These notes report only estimates from a machine-learned model of what the named methods would give, not calculations or measurements. Some random noise has been added.

The surrogate HSE number for the binding energy for neutral pair from neutral constituents (energy cost of separating the pair) of Ni on Ga's site next to interstitial Al in zinc-blende GaP (F-43m) is about 2.7 eV.
The segregation energy per dopant atom that surrogate r²SCAN assigns to a single tantalum interstitial at the interface of Si(001) with an overlayer of a-La<sub>0.8</sub>Si<sub>0.2</sub>O<sub>1.6</sub> (remark: an idealized interface; a learned potential made the glass) is 0.28 eV.
For F on Ge's site next to interstitial H in zinc-blende SiGe (F-43m, an ordered alloy), the E_bind (positive means attraction) for neutral defects expected from surrogate HSE is 2.4 eV.
For the relaxed separation work for Cd(0001)/CaO(110) (rock salt type) with 9.7 atoms of chlorine per square nanometre between film and substrate (remark: this method failed a lab check: a work of adhesion's change between two substrates), the surrogate r2SCAN+rVV10 value is 1.67 J m⁻².
As for Pd(111) in contact with TiO<sub>2</sub>(101) (rutile structure) across an interface containing 13.0 atoms of phosphorus per square nanometre (remark: this method failed a lab check: a work of adhesion's change between two substrates), the relaxed work of adhesion with surrogate r2SCAN+rVV10 comes out at 0.6 J m⁻².
The predicted segregation energy (negative when the best interface site is more stable than a site inside the semiconductor) for one oxygen atom in an interstitial position at the junction of PdGa<sub>5</sub> and Si(001) (remark: an idealized interface), using surrogate r²SCAN, is -0.61 eV.
If you need the E_bind (> 0 is attractive) for neutral pair from neutral constituents for the Mo-Y pair (Mo_{Al}–Y_{Al}) in aluminium nitride, surrogate HSE gives about 0.35 eV.
